Learned estimates of DFT results for possibly hypothetical materials

We ran ML-r2SCAN with hybrid band edges on amorphous Si0.9Mg0.1O1.16N0.5 deposited on germanium (remark: a learned potential made the glass; this method failed a lab check) and found that its electron barrier is 3.65 eV. We ran ML-GW (G₀W₀@r2SCAN) on Sc(TeO3)F in P2_1/m, monoclinic and found that its estimated band gap is 5.74 eV. When the interface between scandium antimonide and zinc oxide (000-1) is calculated with ML-r2SCAN with HSE06 band edges (remark: this method failed a lab check), the electron barrier is 0.13 eV. We ran ML-r2SCAN+U on a (2-1-11)-oriented surface of RaBa3Al8O16 in P-31m, trigonal (from the bulk band edges) and found that its ionization energy is 6.37 eV. When AsSbSe4 in P-421m is calculated with ML-HSE06, the estimated band gap is 1.03 eV. When Ga on Cu's site in CuAl3P2Se2 in P-4m2 is calculated with ML-HSE06 (remark: further charges may be stable), the transition level above valence band (+1/0) is 1.49 eV. When amorphous Ge22Sb18Te60 is calculated with ML-r2SCAN+D3 (remark: a learned potential made the glass), the formation energy is 0.02 eV/atom. We ran ML-r2SCAN on a (100)-oriented surface of Ni(BrO3)2 in Pa-3, cubic (from the bulk band edges) and found that its ionization energy is 8.06 eV. When a (110)-oriented surface of Cu3VO6 in C2/c, monoclinic is calculated with ML-r2SCAN, the surface energy is 0.51 J/m². We ran ML-r2SCAN+rVV10 with HSE06 band edges on a triclinic HZO(001) [baddeleyite (001)]/hexagonal barium nickelate (11-20) stack and found that its valence offset (film less substrate) is 0.31 eV. We ran ML-r2SCAN+rVV10, from the Fermi surface on Ga5SbTe4 in I4/m, tetragonal and found that its mean plasma frequency is 5.92 eV. When Ca4Nb2O9 in P1, triclinic is calculated with ML-r2SCAN, the static dielectric constant is 21.5.